# Properties predicted by machine learning for real and hypothetical materials

AsO2F [P-43m] by ML-r2SCAN -> phonon free energy at 298 K 46 meV per atom
SnSbO4 [Cmmm] by ML-r2SCAN -> phonon free energy at 298 K 34 meV per atom
Nb3W(PO4)6 [R3] by ML-r²SCAN+U -> phonon free energy at 298 K 70 meV per atom
Ca4Hf3Sn2RuO16 [P3] by ML-r2SCAN -> phonon free energy at 298 K 34 meV per atom
Ba2SrCaO4 [P3m1] by ML-r2SCAN -> phonon free energy at 298 K -9 meV per atom
Ba7Ga(CO3)6 [R-3] by ML-r2SCAN -> phonon free energy at 298 K 48 meV per atom
CaZn2BiSb [P3m1] by ML-r2SCAN -> phonon free energy at 298 K -54 meV per atom
Mg2Cr5Ni4O20 [P2/m] by ML-r²SCAN+U -> phonon free energy at 298 K 53 meV per atom
CaLa2RhS6 [P2_1/c] by ML-r2SCAN -> phonon free energy at 298 K -14 meV per atom
Ti2FeAgSb2 [R3m] by ML-r2SCAN -> phonon free energy at 298 K -22 meV per atom
BaPIrO6 [P312] by ML-r2SCAN -> phonon free energy at 298 K 50 meV per atom
aluminium trifluoride [R-3c] by ML-r2SCAN -> phonon free energy at 298 K 52 meV per atom
Ag2PaF7 [C2/c] by ML-r2SCAN -> phonon free energy at 298 K -13 meV per atom
NbS2Br2 [P-1] by ML-r²SCAN+rVV10 -> phonon free energy at 298 K -10 meV per atom
Hf6Ag2Ge3SeO22 [P4212] by ML-r2SCAN -> phonon free energy at 298 K 39 meV per atom
Mg3(AlO3)(OH)3 [P6_3/m] by ML-r2SCAN -> phonon free energy at 298 K 118 meV per atom
Sr2BiTaO6 [R-3] by ML-r2SCAN -> phonon free energy at 298 K 5 meV per atom
Y2BeS4 [Fd-3m] by ML-r2SCAN -> phonon free energy at 298 K 5 meV per atom
CoAl8 [I4/mmm] by ML-r2SCAN -> phonon free energy at 298 K 11 meV per atom
Li5Lu3In2O10 [C2/c] by ML-r2SCAN -> phonon free energy at 298 K 28 meV per atom
OsSbS [P-1] by ML-r2SCAN -> phonon free energy at 298 K 1 meV per atom
Ag2InAlTe4 [I-4] by ML-r2SCAN -> phonon free energy at 298 K -58 meV per atom
ZnMnTi2O6 [R3] by ML-r²SCAN+U -> phonon free energy at 298 K 43 meV per atom
Zr3RuO [Cmcm] by ML-r2SCAN -> phonon free energy at 298 K -7 meV per atom
Rb7Ni6S7O3 [P-4] by ML-r²SCAN+U -> phonon free energy at 298 K -20 meV per atom
NaTi6Pb2O13 [P-1] by ML-r2SCAN -> phonon free energy at 298 K 30 meV per atom
CsEuSiO4 [P212121] by ML-r²SCAN+rVV10 -> phonon free energy at 298 K 30 meV per atom
Ba3Mg3WSe4O21 [Cc] by ML-r2SCAN -> phonon free energy at 298 K 42 meV per atom
Ag2SiS3 [Imm2] by ML-r2SCAN -> phonon free energy at 298 K -24 meV per atom
LiSr(SeO4)F [P-1] by ML-r²SCAN+U -> phonon free energy at 298 K 34 meV per atom
Sc3GeTe4Se3 [R-3m] by ML-r²SCAN+rVV10 -> phonon free energy at 298 K -41 meV per atom
thulium pyrosilicate [Fd-3m] by ML-r2SCAN -> phonon free energy at 298 K 64 meV per atom